Output of a DFT surrogate for real and hypothetical materials.

ML-r2SCAN meta-GGA predicts that intermetallic Sr2RhNi3 (Fmmm, no. 69) has a lowest plasmon energy of 7.3 eV.